| Formula | Space group | System | Functional | Remark | Result |
|---|---|---|---|---|---|
| a-(SiO2)0.701(Sc2O3)0.214(B2O3)0.084 | - | - | ML-r²SCAN+rVV10 | a learned potential made the glass | formation energy -3.15 eV/atom |
| Pt2W3Nb3 | Immm, no. 71 | - | ML-r²SCAN | - | plasma frequency 4.29 eV |
| Ga4Gd12O23 | Pm, no. 6 | - | ML-r²SCAN+rVV10 | - | bulk modulus 138 GPa |
| Fm-3m Co2MnSi(111) on P63/mmc NbSe2(0001) | - | - | ML-r²SCAN+rVV10 | this method failed a lab check | work of separation 2.27 J/m² |
| Mg/O-terminated diamond (111) Schottky junction | - | - | ML-r²SCAN | - | interface energy -5.62 J/m² |
| barium silicide(112) slab | I41/amd, no. 141 | - | ML-RPBE | - | adsorption energy of CO by RPBE -0.55 eV |
| gallium monoarsenide | P63mc, no. 186 | interstitial scandium (Sc(i)) | an ML model of the study of a defect (r²SCAN, against HSE06's band edges) | further charges may be stable | defect's formation energy in mid-gap, under the growth that favours it 2.89 eV |
| HfGaScO5(010) slab | P-1, no. 2 | from the bulk band edges | ML-HSE06 | - | ionization potential 8.29 eV |
| Rb2BiPd4Rh4O18 | Pmmm | - | ML-r²SCAN | - | formation energy -0.91 eV per atom |
| silicon(IV) oxide(10-10) slab | P63/m, no. 176 | - | ML-r²SCAN+rVV10 | - | surface energy 1.77 J/m² |
| Hf7Sr2O16 | R-3, no. 148 | Sr and Hf on each other's sites, charge: 0 | ML-r²SCAN | - | energy to exchange two nearby atoms 2.43 eV |
| CoLa2O4(100) slab | Cmce, no. 64 | - | ML-r²SCAN | - | ionization potential 3.97 eV |
| trigonal MgI2 (0001)/cubic RuGe (100) | - | - | ML-r²SCAN+rVV10 with HSE06 band edges | - | valence offset (film less substrate) -2.55 eV |
| NiEuCaH4 | P213, no. 198 | - | ML-r²SCAN | without LO-TO splitting | highest zone-center phonon frequency 1536 cm⁻¹ |
| cubic PbTe (110) grown on tetragonal RbN3 (112), lattice match 4 | - | - | ML-r²SCAN+rVV10 | this method failed a lab check | work of separation 0.36 J/m² |
| BiMn16Si15O48 | P1 | - | ML-HSE06 | - | predicted band gap 2.29 eV |
| rhombohedral Sr2NI (0001)/cubic InP (111)A, lattice match 2 | - | - | ML-r²SCAN+rVV10 with HSE06 band edges | - | valence offset (film less substrate) -0.65 eV |
| Au3Ag2Nb9Sr8 | Pmm2, no. 25 | - | ML-r²SCAN+rVV10 | - | shear modulus 20.5 GPa |
| interface of In0.4375Ga0.5625As0.375Sb0.625 with In0.8125Al0.1875As, strained to In0.375Al0.625As (110) | - | - | ML-HSE06+SOC | this method failed a lab check | hole barrier from the first layer into the second 0.72 eV |
| AgNaCsCl3 | P21/m, no. 11 | - | ML-r²SCAN+rVV10 | - | formation energy -1.67 eV per atom |
| BeZnSi2As4 | I-4 | - | ML-HSE06 with spin-orbit coupling where it matters, over all directions | - | mean electron effective mass 0.36 electron masses |
| a-Si12Sb12Te61Se15 | - | - | ML-r²SCAN | a learned potential made the glass | static dielectric constant 23.8 |
| Cu8Si3NiGeN2O22 | C2/c, no. 15 | - | ML-r²SCAN+U | - | hole mass 10.7 m_e |
| La(001) on KCl(001) (rock salt structure) | - | - | ML-r²SCAN+rVV10 with HSE06 band edges | - | electron barrier 1.15 eV |
| CsCl-type YAg (111) deposited on zircon-type NbBO4 (110) | - | - | ML-r²SCAN+rVV10 with HSE06 band edges | this method failed a lab check | electron barrier 0.49 eV |
| CuCoAl | P63/mmc, no. 194 | - | ML-r²SCAN | - | formation energy -0.14 eV per atom |
| monolayer BiOBr on Y(10-10) | - | - | ML-r²SCAN+rVV10 | - | unrelaxed work of separation 2.04 J/m² |
| double-layer InGeTe3 | - | - | ML-r²SCAN+rVV10 | this method failed a lab check | work of separation 0.264 J/m² |
| SnRh2ZnO6 | Pca21, no. 29 | - | ML-r²SCAN+rVV10 | - | hole mass 4.1 m_e |
| Zn2MgN2 | Ibca, no. 73 | - | ML-r²SCAN | without LO-TO splitting | highest zone-center phonon frequency 594 cm⁻¹ |
| IrErH6 | R-3m, no. 166 | substitutional tin impurity at the hydrogen site (Sn(H)) | ML-r²SCAN with HSE06 band edges | further charges may be stable; 4f levels left out | transition level above valence band (0/-1) 1.99 eV |
| MnV8Si3Se12S4 | Pc | neutral Si vacancy, Si-rich | ML-r²SCAN | - | formation energy 1.07 eV |